Surrogate-model predictions

## alpha-quartz SiO2, extra Li atom between lattice sites directly beside P on the O sublattice
ML-estimated HSE06 results
remark: shallow levels aren't counted
transition level above valence band (+3/+2): 0.48 eV

## CoSi2, Si-site Sr with an adjacent Si vacancy, fluorite-type
estimated r2SCAN results
long-range migration barrier: 2.44 eV

## monoclinic HfO2 [P21/c], N on O's site next to a vacancy of O
ML-predicted HSE06 results
remark: shallow levels aren't counted
ε(+4/+1) referenced to the valence band edge: 1.31 eV

## bixbyite Y2O3, lutetium on the yttrium site next to zirconium in place of one yttrium atom
estimated HSE06 results
remark: shallow levels aren't counted
+2/+1 charge-state transition energy above the VBM: 0.14 eV

## β-Si3N4, C_Si substitutional defect adjacent to the As-on-Si substitution
ML-predicted HSE06 results
binding energy for E_F pinned at the conduction band's bottom: -0.98 eV

## MgO, Fe on the Mg site paired with a Mg vacancy with charge -2, rock-salt
ML-r2SCAN results
rate-limiting migration barrier: 2.07 eV

## wurtzite GaN, S replacing a N atom paired with a missing Ga atom
surrogate HSE06 results
remark: shallow levels aren't counted
0/-1 level, VBM-referenced: 1.5 eV

## silicon, Si vacancy in the first coordination shell of one Ag atom in place of a host Si atom
ML-estimated HSE06 results
binding energy for all-neutral constituents: 3.02 eV

## zinc-blende GaSb, F_Sb-Nb_Ga complex
estimated HSE06 results
pair binding energy (F_Sb(-2) + Nb_Ga(0) → F_Sb–Nb_Ga(-2)): 0.63 eV

## zinc-blende GaAs, Ca on Ga's site next to interstitial O
estimated HSE06 results
binding energy (positive if they attract) (Ca_Ga(-1) + O_i(0) → Ca_Ga–O_i(-1)): 0.28 eV

## rock-salt TiC, Ti-site As with an adjacent Ti vacancy
ML-predicted r2SCAN results
migration barrier: 4.92 eV

## zinc-blende ZnSe [F-43m], complex of the Y-on-Zn substitution and Re occupying one Zn site at nearest-neighbour separation
ML-predicted HSE06 results
binding energy of the complex formed via Re_Zn(+1) + Y_Zn(+1) → Re_Zn–Y_Zn(+2): -0.16 eV

## β-Ga<sub>2</sub>O<sub>3</sub>, Cl atom occupying an O lattice site next to a vanadium interstitial
ML-HSE06 results
remark: shallow levels aren't counted
double donor level (2+/+) above E<sub>v</sub>: 3.5 eV

## monoclinic ZrO2 [P21/c], Na on Zr's site next to Sn on Zr's site
surrogate HSE06 results
reaction energy gain for Na_Zr(-3) + Sn_Zr(-2) → Na_Zr–Sn_Zr(-5): -0.8 eV

## Si2N2O [Cmc21], Ag_Si-La_Si complex
ML-HSE06 results
remark: shallow levels aren't counted
-3/-4 level relative to the VBM: 4.19 eV

## ZnS [F-43m], bromine migration by the interstitial mechanism, zinc-blende, charge +1
ML-r2SCAN results
hopping barrier for long-range diffusion: 0.7 eV